ML-DFT (r2SCAN) gives Li3Hf12Ge4As3C6 (space group P-6c2) a DOS at the Fermi level of 0.283 per eV per atom. ML-DFT (r2SCAN) gives Zn2Fe9Ge2Bi (space group P4/mmm) a DOS at the Fermi level of 0.590 per eV per atom. ML-DFT (r2SCAN) gives Mg4Zn2CuAg2Sn (space group P4/mmm) a DOS at the Fermi level of 0.287 per eV per atom. ML-DFT (r2SCAN) predicts that Sb16Pd45Pt15Au4 (space group P4/mmm) has a DOS at the Fermi level of 0.451 per eV per atom. ML-DFT (r2SCAN) gives LiZnMg2 (space group P4/mmm) a DOS at the Fermi level of 0.306 per eV per atom. ML-DFT (r2SCAN) predicts that Zr4NbN4 (space group I4/m) has a DOS at the Fermi level of 0.332 per eV per atom. ML-r²SCAN+U gives Sr2PtCrO6 (space group R-3) a DOS at the Fermi level of 0.388 per eV per atom. ML-DFT (r2SCAN) predicts that Zr7Ni42AgHgW7 (space group P4/mmm) has a DOS at the Fermi level of 0.479 per eV per atom.